These calculated values have been blurred a little, so none is exact

Calculations on one Si atom in place of a host Al atom with Y at a site normally held by Al as its nearest neighbour in alpha-Al2O3 (R-3c) with approximate HSE06 (remark: Si_Al–Y_Al(-3) may not be converged; some electrons of Si_Al–Y_Al(-3) may be the host's own) yield a ε(-1/-3) referenced to the valence band edge of 7.49 eV.

With approximate HSE06, we obtain for S on C's site next to interstitial O in 4H-SiC (P63mc) (remark: at or just beyond a band edge in HSE06) an energy of the 0/-1 transition above the valence band top of 3.42 eV.

With approximate HSE06, we obtain for a single Si atom replacing Y in the first coordination shell of Al substituting for Y in bixbyite Y2O3 a +2/+1 level relative to the VBM of 1.39 eV.

With approximate HSE06, we obtain for a Ga atom occupying an In site paired with Mo on the In site in bixbyite In2O3 a +3/+2 ionization level above the VBM of 1.53 eV.

With approximate HSE06, we obtain for Ga on the Hf site paired with N on the O site in HfZrO4 (Pc) (an ordered alloy) a +2/+1 level relative to the VBM of 1.88 eV.

Calculations on a Ca atom occupying an Al site paired with substitutional Sc on the Al sublattice in w-AlN with approximate HSE06 yield a +1/0 level, VBM-referenced of 0.55 eV.

Calculations on the Ti_Hf-Zr_Hf pair in monoclinic HfO2 (P21/c) with approximate HSE06 yield a ε(-1/-2) referenced to the valence band edge of 5.61 eV.